| crystal | space group | case | method | remark | result |
|---|---|---|---|---|---|
| orthorhombic ZnTcGeO₄ | No. 62 | - | ML-r2SCAN+U+rVV10 | - | shear modulus 58 GPa |
| orthorhombic Gd₃AlO₆ | No. 36 | - | ML-r²SCAN | - | mean linear thermal expansion at 300 K 8.4 ppm/K |
| Co₄₉Ba₂₈Fe₁₇Si₆ metallic glass (at.%) | - | - | ML-r²SCAN | a learned potential made the glass | formation energy 0.04 eV/atom |
| Li/InAlAs₂(110) | - | - | ML-r²SCAN | - | interface energy -2.92 J/m² |
| tetragonal KCaRu₄P₄(112) surface | No. 123 | - | ML-r²SCAN | - | surface energy 1.29 J/m² |
| orthorhombic Ca₄NH₅ | No. 71 | - | ML-r2SCAN+rVV10 | - | hole mass 1.09 m_e |
| monoclinic Ca₂As₂O₇ (dicalcium diarsenate) | No. 15 | - | ML-HSE06 | - | estimated band gap 5.65 eV |
| In₀.₉₃₇₅Ga₀.₀₆₂₅As₀.₉₃₇₅Sb₀.₀₆₂₅/AlₓGa₁₋ₓSb (x = 0.5) heterojunction, (001) orientation, at the in-plane lattice constant of GaSb | - | - | ML-HSE06 + SOC | this method failed a lab check | electron barrier from the first layer into the second 1.32 eV |
| a-Hf₀.₄Al₀.₂₉Y₀.₁₇Si₀.₁₄O₁.₂₂N₀.₃₇ | - | - | ML-r2SCAN+rVV10 | a learned potential made the glass | Young's modulus 141 GPa |
| orthorhombic Sc₆CuZn₅ | No. 65 | - | ML-r2SCAN+D3 | - | bulk modulus 84 GPa |
| triclinic Li₉Mg₁₂TiGa₇Co₅ | No. 1 | - | ML-r²SCAN | - | estimated band gap 0.00 eV |
| cubic MnAs₇ | No. 225 | - | ML-PBEsol | - | resistivity at 300 K 28.9 μΩ cm |
| monoclinic C₁₁H₁₆ClN₅O₂ | No. 9 | interstitial oxygen (Oᵢ) diffusion, ion charge: 1, path: the easiest | ML-HSE06 on a learned potential's paths | - | migration barrier 0.67 eV |
| GaAs0.125P0.875/GaP0.6875Sb0.3125 on GaP(001) | - | - | ML-HSE06 + SOC | this method failed a lab check | electron barrier from the first layer into the second -0.24 eV |
| Co host with Ca solute at T = 600 K | - | - | ML-r²SCAN | - | free energy of segregation to grain boundaries -1.49 eV |
| In0.5Al0.5As/In0.25Al0.375Ga0.375Sb on In0.125Al0.875Sb(001) | - | - | ML-HSE06 + SOC | this method failed a lab check | electron barrier from the first layer into the second 0.63 eV |
| YGaₓSc₁₋ₓO₃ (x = 0.75)/LaAlₓGa₁₋ₓO₃ (x = 0.75) heterojunction, (001) orientation, at the in-plane lattice constant of YGa₀.₇₅Sc₀.₂₅O₃ | - | - | an ML model of a dielectric-dependent hybrid + SOC | this method failed a lab check | hole barrier from the first layer into the second -0.16 eV |
| a-Ge₁₃Si₃₈Te₆Se₄₃ (at.%) | - | - | ML-r²SCAN | a learned potential made the glass | static dielectric constant 10.1 |
| K2SrTa2O7 | I4/mmm | - | ML-r²SCAN | - | mean electron mass 0.48 electron masses |
| tetragonal MgZn₂CdTe₂Se₂ | No. 141 | - | ML-r²SCAN | - | electronic permittivity 6.37 |
| tetragonal Y₇Re₃Ni₂₈B₁₈(210) surface | No. 136 | - | ML-r²SCAN | - | work function 4.06 eV |
| orthorhombic Mg₂GaSbN₄ | No. 31 | interstitial hydrogen atom (Hᵢ) | ML-HSE06 | further charges may be stable | transition level above valence band (+1/0) 2.61 eV |
| monoclinic MgTiTc₃Ag₃O₁₁ | No. 8 | - | ML-HSE06, on the structure from r2SCAN+U | - | electronic permittivity 6.76 |
| triclinic Ag₂SiS₃ | No. 2 | silver interstitial (Agᵢ) | ML-r2SCAN+rVV10 with HSE06 band edges | further charges may be stable | transition level above valence band (+1/0) 2.23 eV |
| monoclinic Co₂AlBe₃(11-2) surface | No. 12 | - | ML-r²SCAN | - | surface energy 2.32 J/m² |
| orthorhombic HfMoN₂(011) surface | No. 62 | - | ML-r²SCAN | - | work function 3.16 eV |
| trigonal YCsSe₂(11-20) surface | No. 156 | - | ML-r2SCAN+rVV10 | - | surface energy 0.55 J/m² |
| monoclinic Ag₂CdGeTe₃Se | No. 8 | aluminum-on-germanium substitution (AlGe) | ML-DD-RSH-CAM | further charges may be stable | transition level above valence band (0/-1) 0.02 eV |
| hexagonal Zr (zirconium) | No. 191 | isolated Al impurity | ML-r²SCAN | - | heat of solution from its element -0.75 eV |
| tetragonal LiBaAgSnS₄(101) surface | No. 82 | - | ML-r2SCAN+rVV10 | - | surface energy 0.62 J/m² |
| monoclinic AgMgGe₂O₆ | No. 15 | - | ML-r²SCAN | - | shear modulus 45.6 GPa |
| AuGa/4H-SiC(000-1) | - | - | ML-r2SCAN with HSE06 band edges | this method failed a lab check | electron barrier 2.27 eV |